Machine-learning estimates, not calculations

Formula	Method	Remark	Work of separation W_sep [J m-2]
interface between Ta(110) and PbF2(111) (fluorite structure)	ML-predicted r²SCAN+rVV10	this method failed a lab check: a work of adhesion's change between two substrates	1.79
rhombohedral B(01-12)/tetragonal AgYTe2(001)	ML-predicted r²SCAN+rVV10	-	1.7